Learned estimates of DFT results for known or invented materials (not first-principles results)

Crystal; Space group; Method; Volume [Å³/atom]
Ag16Ti8OsO4(PO4)7; P1; ML-DFT (r2SCAN); 13.1